{"compound": "Au-Al-Bi compound AuAl₂Bi", "space_group": "Cmcm", "method": "ML-r2SCAN+rVV10", "bulk modulus [GPa]": 71}
{"compound": "Pb₅BF₁₃", "space_group": "P2₁/c", "method": "ML-r2SCAN+rVV10", "bulk modulus [GPa]": 46}
{"compound": "vanadium indium phosphide VIn₃₁P₃₂", "space_group": "P-43m", "method": "ML-r2SCAN+rVV10", "bulk modulus [GPa]": 71}
{"compound": "Rh₂TaBaO₂F₈", "space_group": "P-3m1", "method": "ML-DFT-r2SCAN", "bulk modulus [GPa]": 71}
{"compound": "sodium lithium tantalum selenide Na₂LiTaSe₄", "space_group": "P2/c", "method": "ML-r2SCAN+rVV10", "bulk modulus [GPa]": 36}
{"compound": "AgAsO₂", "space_group": "C2", "method": "ML-DFT-r2SCAN", "bulk modulus [GPa]": 34}
{"compound": "Mg₂₁Si₁₄Ir₇Pt₁₅", "space_group": "Cmcm", "method": "ML-DFT-r2SCAN", "bulk modulus [GPa]": 138}
{"compound": "Cu₇Si₁₇W₂O₄₇", "space_group": "Cm", "method": "ML-DFT-r2SCAN", "bulk modulus [GPa]": 43}
{"compound": "Ni7Al3", "space_group": "C2/m", "method": "ML-DFT-r2SCAN", "bulk modulus [GPa]": 199}
{"compound": "calcium niobium nitride Ca₅NbN₅", "space_group": "Pbcm", "method": "ML-DFT-r2SCAN", "bulk modulus [GPa]": 93}
{"compound": "Ru₁₂Ir₄Ti₄TaZr₃", "space_group": "C2/m", "method": "ML-r2SCAN+rVV10", "bulk modulus [GPa]": 267}
{"compound": "Ni₅ZnSrGe₂N", "space_group": "P6₃/mmc", "method": "ML-DFT-r2SCAN", "bulk modulus [GPa]": 131}